* amorphous B0.77Si0.13Al0.1O1.565: ML-r²SCAN+rVV10 (remark: a learned potential made the glass) mean bond length ⟨d⟩ 1.46 Å
* CdSe (F-43m, #216), Cd_i, growth conditions most conducive to defect formation: ML-r²SCAN with HSE06 band edges (remark: further charges may be stable) formation energy E_f of the defect with charge +2 for a Fermi level at the top of the valence band -1.0 eV
* Y3Ir2Pd3 (P-62m, #189): ML-r2SCAN cohesive energy per atom 5.7 eV atom⁻¹
* Ba17Ni3Bi10Sb6 (Amm2): ML-r²SCAN+rVV10 formation enthalpy with spin-orbit coupling -1.0 eV atom⁻¹
* MoCrCo12 (P2_1/m, #11): ML-r2SCAN lowest plasmon energy 12 eV
* MnCu2Zn8 (P4mm, #99): ML-r2SCAN imaginary part of the interband dielectric function at 0.5 eV 83
* In (101)–O-terminated PdCoO2 (0001) (delafossite type) interface: ML-r²SCAN+rVV10 (remark: this method failed a lab check) contact angle 0 deg
* SrCa2Cu9 (P4/mmm, #123): ML-r2SCAN (ρλ)_max (worst transport axis) 18 ×10⁻¹⁶ Ω m²